We used a machine-learned model to estimate what the named method would give for every value below; these are not calculations or measurements. Some random noise has been added.

The ML-predicted r2SCAN functional places the segregation energy (negative when the best interface site is more stable than a site inside the semiconductor) for substitutional Ge on the Si site at the Si(001) face beneath a layer of amorphous Al0.6Si0.4O1.7 (remark: an idealized interface; a learned potential made the glass) at 0.06 eV.
ML-predicted r2SCAN predicts the interface segregation energy for interstitial Sc placed at the Mo-on-Si(001) interface (remark: an idealized interface) to be -2.4 eV.
For Sb on Si(001) with substitutional S on the Si site at the interface (remark: an idealized interface), the interface segregation energy expected from ML-predicted r2SCAN is about -1.51 eV.
The value we adopt for the ML-predicted r2SCAN energy of segregation (dopant at the optimal interface site minus dopant in the semiconductor) of In substituting for Si at the interface of SiGe(110) with an overlayer of Ru2Si (remark: an idealized interface) is -1.43 eV.
ML-predicted r2SCAN predicts the best-site segregation energy for an extra Pd atom between lattice sites at the interface between MoSi2 and Ge(110) (remark: an idealized interface) to be about -1.2 eV.
The segregation energy (best interface site versus semiconductor bulk, negative values favour pile-up) for the Al interstitial at the buried interface of ErSi-covered Si(110) (remark: an idealized interface), according to ML-predicted r2SCAN, is -1.1 eV.
Property: dopant segregation energy (positive if the dopant prefers the semiconductor interior to every interface site); system: an interface between RhGe (MnP type) and Ge(001) containing P occupying one Ge site (remark: an idealized interface); ML-predicted r2SCAN value: -1.67 eV.
Entry for Zn on a host lattice site at the boundary between Ge(111) and a film of Sn (remark: an idealized interface): ML-predicted r2SCAN dopant segregation energy (positive if the dopant prefers the semiconductor interior to every interface site) = about -0.40 eV.
The ML-predicted r2SCAN best-site segregation energy for a single Al interstitial at the buried interface of Yb-covered Ge(110) (remark: an idealized interface) is -2.7 eV.
What does ML-predicted r2SCAN give for the interfacial segregation energy of an interstitial B atom at the plane of contact between Pt3Si and Ge(001) (remark: an idealized interface)? about -4.01 eV.
Note on the Sb_Si substitutional defect at the boundary between Si(001) and a film of Nb2Se (relaxed from COD 2106860) (remark: an idealized interface): bulk-to-interface transfer energy (dopant energy at the best interface site minus that in the semiconductor) with ML-predicted r2SCAN is -1.0 eV.
The predicted interfacial segregation energy (energy at the preferred interface site, taking the semiconductor interior as zero) for As on the Si sublattice at the interface that SiGe(001) forms with amorphous Al0.6Hf0.4O1.7 (remark: an idealized interface; a learned potential made the glass), using ML-predicted r2SCAN, is about -0.3 eV.
The value we adopt for the ML-predicted r2SCAN solute segregation energy (energy with the dopant at its preferred interface site less that with it in the semiconductor) of B at an interstitial site at the plane of contact between Lu and SiGe(001) (remark: an idealized interface) is -3.30 eV.
ML-predicted r2SCAN puts the bulk-to-interface transfer energy (dopant energy at the best interface site minus that in the semiconductor) for one S atom in place of a host Si atom at an interface site in the Rh2Si/SiGe(001) stack (remark: an idealized interface) at -2.04 eV.
At the ML-predicted r2SCAN level, the best-site segregation energy for one Zr atom in an interstitial position where ZrPt3 (relaxed from COD 1522858) meets SiGe(110) (remark: an idealized interface) is about -2.1 eV.
With ML-predicted r2SCAN, the minimum segregation energy (interface minus semiconductor interior, at the most favourable site) for one N atom in place of a host Si atom at the interface of amorphous HfSiO4 on Si(001) (remark: an idealized interface; a learned potential made the glass) is about -1.8 eV.
Evaluating the interfacial dopant segregation energy for a substitutional C atom at the interface between Ir2Si (Co2Si type) and Ge(001) (remark: an idealized interface) with ML-predicted r2SCAN gives -0.1 eV.
